Formula & Space group & System & Theory & Remark & Result \\
\hline
monolayer HfSe2 supported on TiS2 & - & - & ML-r²SCAN+rVV10 with HSE06 band edges & this method failed a lab check & electron barrier 1.03 eV \\
SrSnSeO6 & P-1 & neutral O vacancy, O-rich & ML-r²SCAN+rVV10 & - & formation energy 2.11 eV \\
Nb2ZrAl3 & R-3m & - & ML-r2SCAN & - & shear modulus 101 GPa \\
Ge4Te3S & P-1 & Va_Te^×, Te-rich chemical potentials & ML-r²SCAN+rVV10 & - & formation energy 1.82 eV \\
Ta3Ir in contact with a-Al2O3 & - & - & ML-r2SCAN & a learned potential made the glass; this method failed a lab check & effective work function 3.94 eV \\
Pt(001) on TiO2(110) (rutile structure) & - & - & ML-r²SCAN+rVV10 with HSE06 band edges & - & electron barrier 0.69 eV \\
glassy Ti23.9La7.5Nb2.7O65.9 & - & - & ML-r²SCAN+rVV10 & a learned potential made the glass & density 4.67 g/cm³ \\
Mg4TeSe3 & I-42m & Li_Mg & an ML model of the study of a defect (r²SCAN+rVV10, against HSE06's band edges, with one trapped carrier's self-interaction removed) & further charges may be stable & defect's formation energy in mid-gap, under the growth that favours it 0.55 eV \\
Mg2Ti6Nb3Ru3Au4 & P-42m & - & ML-r²SCAN+rVV10 & - & bulk modulus 165 GPa \\
Fm-3m SrS(100) on P-4m2 AlInAs2(001) [zincblende (100)] & - & - & ML-r²SCAN+rVV10 with HSE06 band edges & - & valence offset (film less substrate) -1.64 eV \\
MoN on CdSe(000-1) & - & - & ML-r2SCAN & - & interface energy -2.33 J/m² \\
In2TeSe4 & C222_1 & (100) face, from the bulk band edges & ML-r²SCAN+rVV10 & - & ionization potential 5.91 eV \\
SrPdMn2O5 & Pnma & - & ML-r²SCAN+U & - & estimated band gap 0.48 eV \\
In11IrSi12Se36 & P321 & - & ML-HSE06+D3 & - & estimated band gap 1.40 eV \\
InAs/In0.9375Ga0.0625As0.1875P0.8125 heterojunction on GaSb(001) & - & - & ML-HSE06 with spin–orbit coupling & this method failed a lab check & electron barrier from the first layer into the second 0.37 eV \\
Ni3CoGe2 & R3m & - & ML-r2SCAN & - & plasma frequency 3.92 eV \\
AgZn2GaO4 & I-42m & H_i & ML-HSE06 & further charges may be stable & transition level above valence band (+1/0) 1.62 eV \\
glassy Ta–Al–O–N (22.4 at.% Ta, 9.6 at.% Al, 63.2 at.% O and 4.8 at.% N) & - & - & ML-r²SCAN+rVV10 & a learned potential made the glass & formation energy -2.94 eV/atom \\
YSi2BiN2O12 & P312 & - & ML-r2SCAN & - & estimated band gap 3.08 eV \\
glassy Ge17Zr9.7Te6.7O66.7 & - & - & ML-r²SCAN+rVV10 & a learned potential made the glass & density 4.65 g/cm³ \\
SbO2F3 & Pc & - & ML-r²SCAN+rVV10 & - & electron effective mass 1.11 m_e \\
Si3Co in contact with a-SiO2 & - & - & ML-r2SCAN & a learned potential made the glass & unrelaxed work of separation 0.53 J/m² \\
In0.375Ga0.625As/ZnS0.25Se0.75 heterojunction on GaAs(001) & - & - & ML-HSE06 with spin–orbit coupling & this method failed a lab check & hole barrier from the first layer into the second 1.13 eV \\
CaNi3In2 & P63/mmc & - & ML-r2SCAN & without LO-TO splitting & highest zone-center phonon 248 cm-1 \\
Ca2La6Zn3Pd9 & P-43m & - & ML-r2SCAN & - & bulk modulus 71 GPa \\
Sr3CaSi6O16 & P-1 & - & ML-r2SCAN & - & shear modulus 41.3 GPa \\
Pt5Ga3/InGaP2(110) interface & - & - & ML-r²SCAN with HSE06 band edges & this method failed a lab check & electron barrier 0.90 eV \\
TmSb & Fm-3m & - & ML-HSE06 & 4f levels left out & estimated band gap 0.00 eV \\
LiNbMoO6 & Pbcn & Fe on Nb's site, in the growth that favours it most & ML-r²SCAN with HSE06 band edges & further charges may be stable & formation energy with Fermi level in mid gap 1.24 eV \\
(Ta2O5)0.51(La2O3)0.49 glass & - & - & ML-r²SCAN with HSE06's shift & a learned potential made the glass; this method failed a lab check & estimated Tauc gap 5.08 eV \\
Hf2TiSi2 & P4/mbm & - & ML-r2SCAN & - & shear modulus 109 GPa \\
a-SiO2/(Sr,W)Ox/a-HfO2 (Sr:W = 75:25 in the interlayer) & - & - & ML-r2SCAN & a learned potential made the glass; this method failed a lab check; the HfO2 is largely crystalline & threshold shift -0.915 V \\